Neural-network predictions (not calculations).

ML-HSE06+SOC gives In0.25Ga0.75As0.25Sb0.75/Hg0.375Zn0.625Te on In0.8125Al0.1875As(001) (remark: this method failed a lab check) a conduction band offset ΔEc (positive if lower in In₀.₂₅Ga₀.₇₅As₀.₂₅Sb₀.₇₅) of 0.3 eV. ML-HSE06+SOC predicts that InAs/In0.125Al0.875As on MgS0.1875Se0.8125(001) (remark: this method failed a lab check) has a conduction band offset ΔEc (positive if lower in InAs) of 0.9 eV. ML-HSE06+SOC predicts that the Zn₀.₁₂₅Cd₀.₁₈₇₅Mg₀.₆₈₇₅S–MgSSe (Se fraction 0.375) heterointerface, (001) orientation, at the in-plane lattice constant of InP (remark: this method failed a lab check) has a conduction band offset ΔEc (positive if lower in Zn₀.₁₂₅Cd₀.₁₈₇₅Mg₀.₆₈₇₅S) of 0.4 eV. ML-HSE06+SOC predicts that the MgSSe (Se fraction 0.5)–AlGaAs (Al fraction 0.5625) heterointerface, (001) orientation, at the in-plane lattice constant of GaAs (remark: this method failed a lab check) has a conduction band offset ΔEc (positive if lower in MgS₀.₅Se₀.₅) of 0.1 eV. ML-HSE06+SOC gives In0.875Al0.125As0.4375Sb0.5625/GaSb on InAs(001) (remark: this method failed a lab check) a conduction band offset ΔEc (positive if lower in In₀.₈₇₅Al₀.₁₂₅As₀.₄₃₇₅Sb₀.₅₆₂₅) of 0.5 eV. ML-HSE06+SOC predicts that Ge/In0.1875Ga0.8125As0.9375P0.0625 on GaAs(001) (remark: this method failed a lab check) has a conduction band offset ΔEc (positive if lower in Ge) of -0.1 eV. ML-HSE06+SOC gives Ge0.96875Sn0.03125/AlAs0.5625P0.4375 on GaP(001) (remark: this method failed a lab check) a conduction band offset ΔEc (positive if lower in Ge₀.₉₆₈₇₅Sn₀.₀₃₁₂₅) of -0.3 eV. ML-HSE06+SOC gives the GaAs–Hg₀.₀₆₂₅Zn₀.₉₃₇₅Se₀.₈₇₅Te₀.₁₂₅ heterointerface, (001) orientation, at the in-plane lattice constant of AlP (remark: this method failed a lab check) a conduction band offset ΔEc (positive if lower in GaAs) of -0.1 eV. ML-HSE06+SOC predicts that the In₀.₄₃₇₅Al₀.₅₆₂₅As₀.₇₅Sb₀.₂₅–In₀.₁₂₅Al₀.₆₂₅Ga₀.₂₅As₀.₄₃₇₅Sb₀.₅₆₂₅ heterointerface, (001) orientation, at the in-plane lattice constant of In₀.₉₃₇₅Ga₀.₀₆₂₅P (remark: this method failed a lab check) has a conduction band offset ΔEc (positive if lower in In₀.₄₃₇₅Al₀.₅₆₂₅As₀.₇₅Sb₀.₂₅) of 0.4 eV. ML-HSE06+SOC predicts that the GaAsSb (Sb fraction 0.5625)–In₀.₅₆₂₅Al₀.₂₅Ga₀.₁₈₇₅As heterointerface, (001) orientation, at the in-plane lattice constant of InP₀.₉₃₇₅Sb₀.₀₆₂₅ (remark: this method failed a lab check) has a conduction band offset ΔEc (positive if lower in GaAs₀.₄₃₇₅Sb₀.₅₆₂₅) of -0.3 eV. ML-HSE06+SOC predicts that the GaSb–MgSe heterointerface, (110) orientation, at the in-plane lattice constant of AlAs₀.₁₂₅P₀.₈₇₅ (remark: this method failed a lab check) has a conduction band offset ΔEc (positive if lower in GaSb) of 0.2 eV. ML-HSE06+SOC gives the AlPSb (Sb fraction 0.625)–InAsSb (Sb fraction 0.0625) heterointerface, (001) orientation, at the in-plane lattice constant of InP (remark: this method failed a lab check) a conduction band offset ΔEc (positive if lower in AlP₀.₃₇₅Sb₀.₆₂₅) of -0.9 eV. ML-HSE06+SOC predicts that the InAs–Al₀.₆₈₇₅Ga₀.₃₁₂₅As₀.₄₃₇₅Sb₀.₅₆₂₅ heterointerface, (110) orientation, at the in-plane lattice constant of In₀.₁₈₇₅Al₀.₈₁₂₅As (remark: this method failed a lab check) has a conduction band offset ΔEc (positive if lower in InAs) of 0.8 eV. ML-HSE06+SOC predicts that the In₀.₆₂₅Ga₀.₃₇₅As₀.₁₈₇₅P₀.₈₁₂₅–ZnCdS (Zn fraction 0.6875) heterointerface, (110) orientation, at the in-plane lattice constant of GaAs (remark: this method failed a lab check) has a conduction band offset ΔEc (positive if lower in In₀.₆₂₅Ga₀.₃₇₅As₀.₁₈₇₅P₀.₈₁₂₅) of -0.1 eV. ML-HSE06+SOC predicts that Sn/Si0.875Ge0.125 on Si0.25Ge0.75(001) (remark: this method failed a lab check) has a conduction band offset ΔEc (positive if lower in Sn) of -0.5 eV. ML-HSE06+SOC gives the Hg₀.₁₂₅Zn₀.₈₇₅S₀.₃₁₂₅Se₀.₆₈₇₅–ZnSTe (Te fraction 0.4375) heterointerface, (110) orientation, at the in-plane lattice constant of ZnSe (remark: this method failed a lab check) a conduction band offset ΔEc (positive if lower in Hg₀.₁₂₅Zn₀.₈₇₅S₀.₃₁₂₅Se₀.₆₈₇₅) of 0.6 eV. ML-HSE06+SOC gives the ZnO–AlGaN (Al fraction 0.375) heterointerface, (0001) orientation, at the in-plane lattice constant of In₀.₁₈₇₅Ga₀.₈₁₂₅N (remark: this method failed a lab check) a conduction band offset ΔEc (positive if lower in ZnO) of 0.7 eV. ML-HSE06+SOC predicts that the In₀.₁₂₅Al₀.₂₅Ga₀.₆₂₅Sb–In₀.₅₆₂₅Al₀.₄₃₇₅As₀.₅₆₂₅Sb₀.₄₃₇₅ heterointerface, (001) orientation, at the in-plane lattice constant of GaSb (remark: this method failed a lab check) has a conduction band offset ΔEc (positive if lower in In₀.₁₂₅Al₀.₂₅Ga₀.₆₂₅Sb) of -0.4 eV. ML-HSE06+SOC predicts that In0.5Ga0.5P/Al0.25Ga0.75As0.9375P0.0625 on GaAs(001) (remark: this method failed a lab check) has a conduction band offset ΔEc (positive if lower in In₀.₅Ga₀.₅P) of 0.1 eV. ML-HSE06+SOC predicts that the In₀.₅₆₂₅Ga₀.₄₃₇₅As₀.₃₁₂₅P₀.₆₈₇₅–In₀.₂₅Al₀.₁₈₇₅Ga₀.₅₆₂₅As₀.₆₈₇₅Sb₀.₃₁₂₅ heterointerface, (001) orientation, at the in-plane lattice constant of InP (remark: this method failed a lab check) has a conduction band offset ΔEc (positive if lower in In₀.₅₆₂₅Ga₀.₄₃₇₅As₀.₃₁₂₅P₀.₆₈₇₅) of 0.1 eV. ML-HSE06+SOC predicts that Al0.0625Ga0.9375P/In0.125Ga0.875P on GaAs(001) (remark: this method failed a lab check) has a conduction band offset ΔEc (positive if lower in Al₀.₀₆₂₅Ga₀.₉₃₇₅P) of 0.1 eV. ML-HSE06+SOC gives the In₀.₅₆₂₅Al₀.₁₈₇₅Ga₀.₂₅Sb–InGaSb (In fraction 0.6875) heterointerface, (001) orientation, at the in-plane lattice constant of InAs₀.₅Sb₀.₅ (remark: this method failed a lab check) a conduction band offset ΔEc (positive if lower in In₀.₅₆₂₅Al₀.₁₈₇₅Ga₀.₂₅Sb) of -0.2 eV. ML-HSE06+SOC gives the In₀.₀₆₂₅Al₀.₆₈₇₅Ga₀.₂₅As₀.₇₅Sb₀.₂₅–AlGaSb (Al fraction 0.3125) heterointerface, (001) orientation, at the in-plane lattice constant of InAs₀.₈₇₅P₀.₁₂₅ (remark: this method failed a lab check) a conduction band offset ΔEc (positive if lower in In₀.₀₆₂₅Al₀.₆₈₇₅Ga₀.₂₅As₀.₇₅Sb₀.₂₅) of 0.3 eV. ML-HSE06+SOC gives the InAlAs (In fraction 0.625)–Hg₀.₁₈₇₅Cd₀.₈₁₂₅S₀.₈₇₅Se₀.₁₂₅ heterointerface, (001) orientation, at the in-plane lattice constant of InP (remark: this method failed a lab check) a conduction band offset ΔEc (positive if lower in In₀.₆₂₅Al₀.₃₇₅As) of -0.5 eV. ML-HSE06+SOC predicts that ZnS0.625Te0.375/In0.5Ga0.5As0.125P0.875 on GaAs(110) (remark: this method failed a lab check) has a conduction band offset ΔEc (positive if lower in ZnS₀.₆₂₅Te₀.₃₇₅) of -0.1 eV. ML-HSE06+SOC gives the In₀.₆₂₅Al₀.₂₅Ga₀.₁₂₅As–GaSb heterointerface, (001) orientation, at the in-plane lattice constant of InP (remark: this method failed a lab check) a conduction band offset ΔEc (positive if lower in In₀.₆₂₅Al₀.₂₅Ga₀.₁₂₅As) of 0.7 eV. ML-HSE06+SOC predicts that the Zn₀.₄₃₇₅Mg₀.₅₆₂₅S₀.₆₈₇₅Te₀.₃₁₂₅–In₀.₆₂₅Al₀.₃₇₅As₀.₉₃₇₅P₀.₀₆₂₅ heterointerface, (001) orientation, at the in-plane lattice constant of ZnSe (remark: this method failed a lab check) has a conduction band offset ΔEc (positive if lower in Zn₀.₄₃₇₅Mg₀.₅₆₂₅S₀.₆₈₇₅Te₀.₃₁₂₅) of -0.4 eV. ML-HSE06+SOC predicts that the AlGaSb (Al fraction 0.5625)–In₀.₁₈₇₅Ga₀.₈₁₂₅As₀.₃₇₅Sb₀.₆₂₅ heterointerface, (001) orientation, at the in-plane lattice constant of AlP₀.₀₆₂₅Sb₀.₉₃₇₅ (remark: this method failed a lab check) has a conduction band offset ΔEc (positive if lower in Al₀.₅₆₂₅Ga₀.₄₃₇₅Sb) of -0.9 eV. ML-HSE06+SOC predicts that the AlAs–Al₀.₀₆₂₅Ga₀.₉₃₇₅As₀.₆₈₇₅P₀.₃₁₂₅ heterointerface, (001) orientation, at the in-plane lattice constant of GaAs (remark: this method failed a lab check) has a conduction band offset ΔEc (positive if lower in AlAs) of 0.1 eV. ML-HSE06+SOC gives Si0.96875Sn0.03125/ZnS0.875Se0.0625Te0.0625 on GaAs(001) (remark: this method failed a lab check) a conduction band offset ΔEc (positive if lower in Si₀.₉₆₈₇₅Sn₀.₀₃₁₂₅) of 0.5 eV. ML-HSE06+SOC gives In0.9375Ga0.0625As/In0.5Al0.5As0.375P0.625 on InP(001) (remark: this method failed a lab check) a conduction band offset ΔEc (positive if lower in In₀.₉₃₇₅Ga₀.₀₆₂₅As) of 0.9 eV. ML-HSE06+SOC predicts that the Hg₀.₂₅Zn₀.₅₆₂₅Cd₀.₁₈₇₅S₀.₅₆₂₅Se₀.₂₅Te₀.₁₈₇₅–In₀.₃₁₂₅Ga₀.₆₈₇₅As₀.₆₈₇₅P₀.₃₁₂₅ heterointerface, (001) orientation, at the in-plane lattice constant of GaAs (remark: this method failed a lab check) has a conduction band offset ΔEc (positive if lower in Hg₀.₂₅Zn₀.₅₆₂₅Cd₀.₁₈₇₅S₀.₅₆₂₅Se₀.₂₅Te₀.₁₈₇₅) of 0.3 eV.